Surrogate-model predictions

Within ML-estimated hybrid DFT (HSE06), vacancy-mediated Cd diffusion on the Si sublattice in diamond-cubic Si in Fd3̄m, No. 227 (+2 charge state) is found to have a migration barrier of 1.59 eV.